Surrogate-model predictions (not simulated directly).

Task: estimate the ML-DFT-r2SCAN result for a (110) slab of monoclinic LiY2FeO6 (lithium yttrium iron oxide) [P21/c].
Answer: ionization energy 5.66 eV

Q: What does ML-r2SCAN+rVV10 give for a (001) slab of tetragonal Tl2ZnTe2 (thallium zinc telluride) [P4/nmm]?
A: The ionization energy is 3.96 eV.

Q: What does ML-r2SCAN+rVV10 give for a (10-1) slab of monoclinic Ni2Nb3O10 (nickel niobium oxide) [Pm]?
A: The ionization energy is 6.82 eV.

Task: estimate the ML-DFT-r2SCAN result for a (310) slab of monoclinic PbTe5O11 [C2/c].
Answer: ionization energy 5.93 eV

Task: estimate the ML-DFT-r2SCAN result for a (20-1) slab of monoclinic Zn3In3SbTe3As2 [C2].
Answer: ionization energy 5.13 eV

Q: What does ML-DFT-r2SCAN give for a (001) slab of tetragonal Cs2Na2ZrO4 (cesium sodium zirconium oxide) [P42/mcm]?
A: The ionization energy is 3.07 eV.

Task: estimate the ML-r2SCAN+rVV10 result for a (0001) slab of rhombohedral Ca3GeS4 [R-3m].
Answer: ionization energy 5.72 eV

Task: estimate the ML-DFT-r2SCAN result for a (210) slab of orthorhombic SrSn2O4 (strontium tin oxide) [Pnma].
Answer: ionization energy 4.73 eV

Q: What does ML-DFT-r2SCAN give for a (001) slab of monoclinic Ho2BaO4 (holmium barium oxide) [C2/m] (remark: 4f levels left out)?
A: The ionization energy is 4.94 eV.

Q: What does ML-DFT-r2SCAN give for the (20-1) surface of Tb3La5S12 [P21/m] (remark: 4f levels left out)?
A: The ionization energy is 5.82 eV.

Q: What does ML-r2SCAN+rVV10 give for the (001) surface of FeGaCOCl4 [P-1]?
A: The ionization energy is 6.72 eV.

Task: estimate the ML-DFT-r2SCAN result for a (20-1) slab of monoclinic CsP2AtO8 [C2/m].
Answer: ionization energy 6.99 eV

Task: estimate the ML-r2SCAN+rVV10 result for a (001) slab of triclinic KCa2BrCl3F [P-1].
Answer: ionization energy 7.46 eV

Task: estimate the ML-DFT-r2SCAN result for the (110) surface of CsSiAsTe [C2/c].
Answer: ionization energy 3.59 eV

Q: What does ML-r2SCAN+rVV10 give for a (0001) slab of trigonal Ge2Bi2S5 [P-3m1]?
A: The ionization energy is 6.08 eV.

Q: What does ML-r2SCAN+rVV10 give for a (10-12) slab of trigonal Li3Cl2Br [P-3m1]?
A: The ionization energy is 7.02 eV.

Task: estimate the ML-r2SCAN+rVV10 result for a (10-11) slab of rhombohedral KHfAsSe [R3m].
Answer: ionization energy 3.83 eV

Q: What does ML-r2SCAN+rVV10 give for a (13-1) slab of monoclinic Cu2CdSnTe2Se2 [C2]?
A: The ionization energy is 5.08 eV.

Task: estimate the ML-r2SCAN+rVV10 result for a (010) slab of orthorhombic NaPrNiSe3 (sodium praseodymium nickel selenide) [Imm2] (remark: 4f levels left out).
Answer: ionization energy 4.93 eV

Q: What does ML-DFT-r2SCAN give for a (10-11) slab of rhombohedral CaNb2CO4 [R-3m]?
A: The ionization energy is 4.89 eV.

Task: estimate the ML-DFT-r2SCAN result for the (110) surface of LaTa2O6F [Imma].
Answer: ionization energy 7.15 eV

Q: What does ML-DFT-r2SCAN give for the (001) surface of Cs2BeH4 [Pnma]?
A: The ionization energy is 4.33 eV.

Task: estimate the ML-r2SCAN+rVV10 result for a (111) slab of monoclinic BaNbS4 (barium niobium sulfide) [C2/c].
Answer: ionization energy 4.73 eV

Task: estimate the ML-DFT-r2SCAN result for a (131) slab of orthorhombic KCuSc2Se4 (potassium copper scandium selenide) [Cmcm].
Answer: ionization energy 4.67 eV